| Formula | Theory | Remark | ΔVt [V] |
|---|---|---|---|
| amorphous SiO2/HfO2 with an oxide layer of 50% Rb and 50% Tb | ML-r2SCAN | a learned potential made the glass; this method failed a lab check; the HfO2 is largely crystalline | -1.210 |